Machine-learning estimates, not calculations

AlB2-type YSi2(11-20)/tetragonal HfO2(100) interface by surrogate r²SCAN+rVV10 (remark: this method failed a lab check: work of separation) -> work of separation 1.33 J/m²